Estimates, from a fitted model

For each compound: ML-estimated band gap [electron volts]; ML-estimated formation enthalpy [eV/atom]; ML-estimated electronic dielectric constant
Gd0.97Y0.03S1.85: 2.0 -2.07 8.4
InCd<sub>4</sub>As<sub>1.12</sub>Br<sub>4.88</sub>: 2.4 -0.77 5.3
CsTl<sub>0.798</sub>Rb<sub>0.042</sub>Cl<sub>3</sub>: 2.6 -1.55 3.27
CsEuI<sub>3</sub>: 2.7 -1.85 3.28
La<sub>0.05</sub>Ce<sub>0.95</sub>Br<sub>3</sub> [#148]: 3.7 -2.29 3.61
Cu<sub>0.375</sub>Ag<sub>0.125</sub>GePb<sub>1.75</sub>S<sub>4</sub>: 1.6 -0.48 8.2
MnCoO<sub>2</sub>: 3.0 -1.67 5.1
Ni<sub>0.4</sub>OZn<sub>0.6</sub>: 3.3 -1.56 4.48
Cs3Sb1.3Bi0.7Cl9: 2.8 -1.59 3.66
Ga5Sb3Te3 [Pmm2]: 0.9 -0.36 11.8
P0.9As0.1 [Cmce]: 0.25 -0.04 10.4
Ir<sub>0.536</sub>Ce<sub>0.134</sub>Se<sub>2</sub>: 0.71 -0.54 13.3
Hg<sub>0.83</sub>Cd<sub>0.17</sub>Se: 0.54 -0.30 10.7
RbAlP<sub>2</sub>PbO<sub>8</sub>: 4.9 -2.56 2.87
Cd<sub>0.6</sub>Zn<sub>0.4</sub>Cu<sub>4</sub>Cl<sub>2</sub>O<sub>6</sub>: 1.7 -0.78 4.83
Mg<sub>8</sub>Zn<sub>4</sub>Ga<sub>3</sub>Ag<sub>3</sub>Se<sub>18</sub>: 2.5 -1.00 5.4
Na<sub>2</sub>CuNdS<sub>3</sub> [#14]: 2.1 -1.52 5.3
SrO0.95S0.05: 5.1 -3.05 3.53
LuSbO<sub>4</sub>: 4.2 -2.67 3.82
KNdSiS<sub>4</sub>: 3.5 -1.67 4.76
NaSmTe<sub>2</sub>: 2.0 -1.51 6.8
GdSc<sub>3</sub>B<sub>4</sub>O<sub>12</sub>: 6.2 -3.37 3.38
TbSn2Se0.22I3O1.78: 1.9 -1.56 6.7
Ba2Ho0.9Er0.1InTe5: 1.3 -1.46 7.4
CdGa<sub>1.8</sub>In<sub>0.2</sub>Te<sub>4</sub> [#82]: 1.6 -0.46 8.5
BiI<sub>0.2</sub>Cl<sub>0.8</sub>O: 2.4 -1.27 6.2
Rb2ZrAg2Te4: 1.7 -0.86 5.8
Si<sub>0.1</sub>Ge<sub>0.9</sub>Ru: 0.22 -0.38 27.3
KMgPSe<sub>4</sub>: 2.6 -0.90 4.67
Y<sub>2</sub>Te<sub>3</sub>: 1.1 -1.61 8.9
Rb1.5Ag0.5LiYF6: 5.8 -3.39 2.04
Ho<sub>0.25</sub>Dy<sub>0.75</sub>Br<sub>3</sub>: 4.7 -2.16 3.50